ML-r2SCAN with spin–orbit coupling gives AlLi2S4Y in I-42m a spin-splitting strength α in the conduction band of 0.0518 eV Å.
ML-r2SCAN+rVV10 gives Au6In6Li9Mo9Pd5 in P63/m a crystal binding energy relative to isolated atoms of 3.97 eV per atom.
ML-r2SCAN+rVV10 predicts that the bismuth iridate (100)/tin disulfide (0001) interface has an interfacial dipole energy of -1.48 eV.
ML-r2SCAN+U gives Ba3CaCr4(PO4)8 in C2 a maximum local moment m_max of 2.06 μ_B.